Machine-learning estimates, not calculations

| Crystal | Theory | Remark | Work of separation [J/m²] |
|---|---|---|---|
| Ag(111) [Fm-3m] on top of AlF3(0001) [R-3c] | ML-estimated r2SCAN+rVV10 | this method failed a lab check: work of separation | 0.23 |
| I-4 Zr3Te(100) on Fd-3m YNi2(100) | ML-estimated r2SCAN+rVV10 | - | 3.03 |
| Al(100) [Fm-3m] on top of PtGe(101) [Pnma] | ML-estimated r2SCAN+rVV10 | - | 2.61 |
| Ta3Al2C(100) [P4132] on top of TmIn3(100) [Pm-3m] | ML-estimated r2SCAN+rVV10 | - | 2.93 |
| Cu2HgSiSe4(110) [Pmn21] on top of CrBr3(0001) [R-3] | ML-estimated r2SCAN+rVV10 | - | 0.23 |
| Nb(111) [Im-3m] on top of SrF2(111) [Fm-3m] | ML-estimated r2SCAN+rVV10 | this method failed a lab check: work of separation | 0.87 |
| Lu(10-10) [P63/mmc] on top of Ni5Ge3(110) [C2] | ML-estimated r2SCAN+rVV10 | - | 3.98 |
| P63/mcm Nb5N6(10-10) on Pm-3m YMg(100) | ML-estimated r2SCAN+rVV10 | - | 4.36 |
| MnPt(110) [P4/mmm] on top of LiI(110) [Fm-3m] | ML-estimated r2SCAN+rVV10 | this method failed a lab check: work of separation | 0.8 |
| Li(110)/N-terminated Ta2N(11−21) | ML-estimated r2SCAN+rVV10 | this method has passed no lab check, and failed one on pairs that react | 2.07 |
| Sr2NBr(10-14) [R-3m] on top of Sr2NI(10-14) [R-3m] | ML-estimated r2SCAN+rVV10 | - | 1.05 |
| Cu3Al(100) [Pmmn] on top of ZrNi3(0001) [P63/mmc] | ML-estimated r2SCAN+rVV10 | - | 4.05 |
| I4/mcm Pt3Ge(101) on C2/c SnNb2O6(100) | ML-estimated r2SCAN+rVV10 | this method failed a lab check: work of separation | 1.17 |
| PdAs2(100) [Pa-3] on top of Sc4C3(110) [I-43d] | ML-estimated r2SCAN+rVV10 | this method failed a lab check: work of separation | 2.78 |
| Hf(0001)/Al-terminated Nb2AlC(0001) | ML-estimated r2SCAN+rVV10 | this method has passed no lab check, and failed one on pairs that react | 3.75 |
| KPrS2(10-14) [R-3m] on top of As2O5(100) [P212121] | ML-estimated r2SCAN+rVV10 | - | 1.55 |
| Sb(0001)/Na2O(110) | ML-estimated r2SCAN+rVV10 | this method failed a lab check: a work of adhesion's change between two substrates | 0.47 |
| Ta3AlC2(0001) [P63/mmc] on top of Ca(100) [Fm-3m] | ML-estimated r2SCAN+rVV10 | - | 2.1 |
| Ti2GaC(0001) [P63/mmc] on top of PtSi(100) [Pnma] | ML-estimated r2SCAN+rVV10 | - | 4.48 |
| ScB2(0001) [P6/mmm] on top of CuAu3(100) [Pm-3m] | ML-estimated r2SCAN+rVV10 | - | 3.93 |
| BaF2(110) [Fm-3m] on top of Zn2V2O7(110) [C2/m] | ML-estimated r2SCAN+rVV10 | - | 0.59 |
| Pm-3m TaIr3(111) on Fd-3m SrPd2(111) | ML-estimated r2SCAN+rVV10 | - | 2.99 |
| TaSi2(10-11) [P6422] on top of BiF3(101) [Pnma] | ML-estimated r2SCAN+rVV10 | this method failed a lab check: work of separation | 1.21 |
| LaS(100) [Fm-3m] on top of Nb(110) [Im-3m] | ML-estimated r2SCAN+rVV10 | - | 1.9 |
| PdTe(10-10) [P63/mmc] on top of Re(0001) [P63/mmc] | ML-estimated r2SCAN+rVV10 | - | 2.61 |
| Ir(111) [Fm-3m] on top of Co2Si(001) [Pnma] | ML-estimated r2SCAN+rVV10 | - | 4.86 |
| Y2BiO2(001) [I4/mmm] on top of YZn(100) [Pm-3m] | ML-estimated r2SCAN+rVV10 | - | 2.64 |
| ScPd3(110) [Pm-3m] on top of W(110) [Im-3m] | ML-estimated r2SCAN+rVV10 | - | 4.43 |
| CuAu(101) on Al2O3(11−20) (corundum structure) | ML-estimated r2SCAN+rVV10 | this method failed a lab check: a work of adhesion's change between two substrates | 1.23 |
| P4/mmm FePt(101) on Pm-3m ZrRh3(100) | ML-estimated r2SCAN+rVV10 | - | 4.06 |
| Cu(001)/Ni2Si(210) | ML-estimated r2SCAN+rVV10 | this method has passed no lab check, and failed one on pairs that react | 3.36 |
| CoB(210) [Pnma] on top of AgCl(110) [Fm-3m] | ML-estimated r2SCAN+rVV10 | this method failed a lab check: work of separation | 1.32 |